Learned estimates of DFT results for materials that may not exist (not calculations).

When C12H8Br2N2O2Os (space group Pc) is calculated with ML-r²SCAN+rVV10, the m_h* is 8.8 m0.
We ran ML-HSE06 with spin-orbit coupling where it matters, averaged at 300 K, over all directions on BaCu2SnS4 (space group P3121) and found that its average hole effective mass (HSE06) is 1.08 m0.
When CaSnGeO₅ (space group C2/c) is calculated with ML-r2SCAN, the m_h* is 3.13 m0.
When Si₈TcNiTe₇Ir₇ (space group P2₁/c) is calculated with ML-r2SCAN, the m_h* is 0.53 m0.
We ran ML-r²SCAN+rVV10 on Li₂BeGeO₄ (space group Pc) and found that its m_h* is 3.5 m0.
We ran ML-r2SCAN on MgPtAl₂O₆ (space group R3) and found that its m_h* is 3.5 m0.
When Cu₂SiO₃ (space group Pmmn) is calculated with ML-r²SCAN+U, the m_h* is 3.4 m0.
When Lu₃PtI₆Cl (space group P-1) is calculated with ML-r²SCAN+rVV10, the m_h* is 1.41 m0.
When Sr₆HfO₈ (space group Fm-3m) is calculated with ML-r2SCAN, the m_h* is 2.67 m0.
When RbPaOS₂ (space group P1) is calculated with ML-r2SCAN, the m_h* is 2.56 m0.
When MgNiMnF₆ (space group P-31c) is calculated with ML-r²SCAN+U, the m_h* is 13.0 m0.
When NiMnGa₂O₆ (space group R3) is calculated with ML-r²SCAN+U, the m_h* is 3.6 m0.
We ran ML-r2SCAN on Mg₃GeO₅ (space group P6₃/mmc) and found that its m_h* is 2.61 m0.
When C₅H₉InO₆S (space group P-1) is calculated with ML-r²SCAN+rVV10, the m_h* is 8.2 m0.
When CaB₃O₅(OH) (space group Pna2₁) is calculated with ML-r2SCAN, the m_h* is 9.7 m0.
We ran ML-r2SCAN on BaCaH₄Pt (space group Pmmn) and found that its m_h* is 0.81 m0.
We ran ML-r²SCAN+rVV10 on C16H14IrN4O2S2 (space group P-1) and found that its m_h* is 10.1 m0.
We ran ML-r²SCAN+U on Sr2Mn2TeWO12 (space group F-43m) and found that its m_h* is 5.5 m0.
When Co2FePaO6 (space group R3) is calculated with ML-r²SCAN+U, the m_h* is 5.0 m0.
We ran ML-r2SCAN on Rb2CdCr2O8·2H2O (space group P-1) and found that its m_h* is 5.5 m0.
We ran ML-r²SCAN+rVV10 on Cd₂SnGeAs₄ (space group I-4) and found that its m_h* is 0.33 m0.
We ran ML-r²SCAN+U on Cu2MgO4 (space group Fd-3m) and found that its m_h* is 3.12 m0.
When TaVO₅ (space group P4/nmm) is calculated with ML-r2SCAN, the m_h* is 2.34 m0.
When Tl5FeSbMoF12 (space group I4/mmm) is calculated with ML-r²SCAN+U, the m_h* is 17.7 m0.
We ran an ML model of a calculation of effective masses (r²SCAN on HSE06's structure, without spin-orbit coupling) on Li2InAlS4 (space group Pc) and found that its ⟨m_h*⟩ is 1.74 m0.
When Tl₂ZrBr₆ (space group C2/m) is calculated with ML-r²SCAN+U+rVV10, the m_h* is 1.28 m0.
We ran ML-r2SCAN on Mg2Ga2Se4S (space group P-3m1) and found that its m_h* is 1.70 m0.
We ran ML-r²SCAN+rVV10 on C₁₂H₁₇Cl₂NO₄ (space group P-1) and found that its m_h* is 11.2 m0.
When CsRbNb₂P₄O₁₆ (space group Amm2) is calculated with ML-r2SCAN, the m_h* is 6.9 m0.
We ran ML-r2SCAN on Na₃Ag₃As₂ (space group R-3m) and found that its m_h* is 0.42 m0.
We ran ML-r²SCAN+rVV10 on RbNbTl₂SnF₉ (space group P2/m) and found that its m_h* is 16.5 m0.
We ran ML-r2SCAN on SrBiMnFeO₅ (space group P4/nmm) and found that its m_h* is 1.50 m0.